Surrogate-model predictions

At the ML-predicted r2SCAN level, interstitial titanium (Ti_i) diffusion in 4H-SiC (triply positive) shows a migration barrier of 2.79 eV.